These notes report only estimates from a machine-learned model of what the named methods would give, not calculations or measurements. Some random noise has been added.

The predicted relaxed work of adhesion for Au(111) on CoSi(110) with an amount of N equivalent to 0.18 ML where the two meet (remark: not checked against measurements), using estimated r2SCAN, is 1.56 J/m^2.
Estimated r2SCAN relaxed interfacial work of separation for a film of W(110) on Nb2O5(111) with C at 13.9 atoms per nm² at the interface (remark: not checked against measurements): about 0.4 J/m^2.
Checked the estimated r2SCAN work of adhesion (energy per area to part the interface into relaxed surfaces, leaving the impurity where the energy is lower) for an overlayer of Ni(001) on corundum-type Al2O3(11-20) with 4.2e14 C atoms per square centimetre at the buried interface (remark: not checked against measurements) and got 0.6 J/m^2.
Density functional theory with estimated r2SCAN+rVV10 puts the relaxed separation work for an overlayer of Ru(0001) on SrO(110) with Si at an areal density of 13.4 nm^-2 at the buried interface (remark: this method failed a lab check: a work of adhesion's change between two substrates) at about 2.2 J/m^2.
At the estimated r2SCAN level, the separation energy per unit area (after relaxation, impurity kept on the side that minimizes the energy) for the Y(0001)/tetragonal zirconia-type ZrO2(001) stack with 7.0 B atoms per square nanometre between the layers (remark: not checked against measurements) is 1.3 J/m^2.
Estimated r2SCAN relaxed interfacial work of separation for the RuAl(110)/Sr-terminated SrHfO3(101) boundary decorated with 6.8 atoms/nm² of F (remark: not checked against measurements): about 1.1 J/m^2.
This section concerns TiN(001) on Ti-terminated Ti3AlC2(0001) with 3.1 atoms/nm² of O trapped beneath the film (remark: this method has passed no lab check, and failed one on pairs that react), whose relaxed work of separation (impurity left on the energetically preferred surface) in estimated r2SCAN+rVV10 is 1.76 J/m^2.
In estimated r2SCAN+rVV10, the film-substrate work of separation (including relaxation, with the impurity remaining on the surface where it is more stable) associated with Ni(001) bonded to zinc blende-type SiC(110) with 4.7 Mg atoms per square nanometre in between (remark: this method failed its lab check) is 3.01 J/m^2.
Q: What is the estimated r2SCAN relaxed work of separation (cost per unit area of detaching the film, with the impurity on the more favourable face) for the TiN(001)-on-Ni2B(101) interface carrying Mn at 7.5 atoms per nm² (remark: not checked against measurements)? A: 2.7 J/m^2.
The entry for a layer of Mo(110) on a substrate of Sc2O3(110) with an amount of N equivalent to 0.22 ML sandwiched between them (remark: this method failed a lab check: a work of adhesion's change between two substrates) records the estimated r2SCAN+rVV10 work of separation (relaxed, with the impurity staying on whichever surface gives the lower energy) as 1.4 J/m^2.
Checked the estimated r2SCAN relaxed separation work (lower of the values for leaving the impurity on the film or on the substrate) for an overlayer of Cr(110) on TiSi-terminated Ti5Si3(10-11) with N impurities at 3.3e14 cm⁻² at the buried interface (remark: not checked against measurements) and got about 3.80 J/m^2.
Next is Pd(111)/PtCoO2(11-20) with 9.5 atoms of F per square nanometre between film and substrate (remark: not checked against measurements), where estimated r2SCAN puts the film-substrate work of separation (including relaxation, with the impurity remaining on the surface where it is more stable) at about 1.8 J/m^2.
The short answer is that the estimated r2SCAN+rVV10 relaxed adhesion energy (work per area to split the interface, minimized over which surface keeps the impurity) for the Au(111)/O-terminated PdCoO2(0001) junction incorporating 12.5 atoms/nm² of B (remark: this method has passed no lab check, and failed one on pairs that react) is 2.3 J/m^2.
